Please note that all values here are machine-learned estimates of the indicated method's results, not actual calculations or measurements. Some random noise has been added.

For monoclinic ZrO2 containing C substituting for O and substitutional Sb on the O site as nearest neighbours, we find the ML-predicted HSE06 complex binding energy (sum of the two neutral formation energies minus that of the neutral pair) to be 1.6 eV.
Question: For V(110) on MgAl2O4(001) (spinel structure) with 6.9e14 atoms/cm² of B trapped beneath the film (remark: not checked against measurements), what is the relaxed work of separation (impurity left on the energetically preferred surface) in ML-predicted r2SCAN? Answer: about 1.13 J/m².
Note that the ML-predicted HSE06 neutral-pair binding energy for the 1NN complex of the F_i defect with substitutional P on the Se site in zinc-blende ZnSe is 1.3 eV.
At the ML-predicted HSE06 level, the interstitial detachment energy (cost of moving the added interstitial far from the cluster, all species neutral) for one Cu atom in an interstitial position attached to a complex of one vacancy and two B on adjoining lattice sites in silicon is 2.8 eV.
The ML-predicted r2SCAN+rVV10 data give the relaxed work of adhesion for the Sn(100)/ZnO(10-10) (wurtzite structure) interface after the addition of 0.58 ML of Al (remark: this method failed a lab check: a work of adhesion's change between two substrates) as 1.2 J/m2.
